Q: What does ML-r2SCAN+rVV10 give for glassy tellurium boron oxide (Te₀.₈₆B₀.₁₄O₁.₉₃) (remark: a learned potential made the glass)?
A: The formation energy is -1.23 eV/atom.

Q: What does ML-r2SCAN+rVV10 give for glassy AlSiHfON (29.9 at.% Al, 10.1 at.% Si, 2.1 at.% Hf, 35.3 at.% O and 22.6 at.% N) (remark: a learned potential made the glass)?
A: The formation energy is -2.39 eV/atom.

Q: What does ML-r2SCAN+rVV10 give for glassy zirconium lanthanum titanium niobium oxide (Zr₀.₅₆La₀.₂₃Ti₀.₁₁Nb₀.₁O₁.₉₃₅) (remark: a learned potential made the glass)?
A: The formation energy is -3.60 eV/atom.

Task: estimate the ML-r2SCAN+rVV10 result for amorphous Al49La41Si10 oxide (remark: a learned potential made the glass).
Answer: formation energy -3.46 eV/atom